Chevrel-phase Mo<sub>6</sub>S<sub>8</sub>Th by ML-r²SCAN → bulk-to-shear modulus ratio 1.88
HfN<sub>4</sub>Sc<sub>2</sub>Y (P2/m) by ML-r²SCAN → bulk-to-shear modulus ratio 1.30